Estimated by a model fitted to DFT

When a F atom occupying a N lattice site next to a Ta atom occupying a B lattice site (F(N)–Ta(B)) in h-boron nitride [P6₃/mmc] is calculated with surrogate HSE06 hybrid DFT (remark: shallow levels aren't counted), the transition level above valence band (+1/0) is 2.78 eV.
We ran surrogate HSE06 hybrid DFT on a Sr atom occupying an Al lattice site next to a Ti atom occupying an Al lattice site (Sr(Al)–Ti(Al)) in alpha-alumina [R3̄c] (remark: shallow levels aren't counted) and found that its transition level above valence band (0/-1) is 4.7 eV.
When N on O's site next to interstitial Co in bixbyite In2O3 [Ia-3] is calculated with surrogate HSE06 hybrid DFT (remark: shallow levels aren't counted), the transition level above valence band (+2/+1) is 1.52 eV.
When a C atom occupying an O lattice site next to interstitial Be (C(O)–Beᵢ) in o-hafnium oxide [Pca2₁] is calculated with ML-HSE06 hybrid DFT (remark: shallow levels aren't counted), the transition level above valence band (0/-2) is 5.12 eV.
When Ta on Ti's site next to interstitial Fe in anatase TiO2 [I41/amd] is calculated with ML-predicted HSE06 hybrid DFT (remark: shallow levels aren't counted), the transition level above valence band (+3/+2) is 2.27 eV.
When a Si vacancy next to interstitial F (V(Si)–Fᵢ) in α-quartz silica [P3₂21] is calculated with ML-estimated HSE06 hybrid DFT (remark: shallow levels aren't counted), the transition level above valence band (0/-1) is 2.59 eV.
When Zr on Ce's site next to interstitial Co in ceria (CeO2) [Fm-3m] is calculated with surrogate HSE06 hybrid DFT (remark: shallow levels aren't counted), the transition level above valence band (+1/0) is 3.21 eV.
When B on Sn's site next to Ta on Sn's site in rutile SnO2 [P42/mnm] is calculated with ML-estimated HSE06 hybrid DFT (remark: shallow levels aren't counted), the transition level above valence band (+1/0) is 0.56 eV.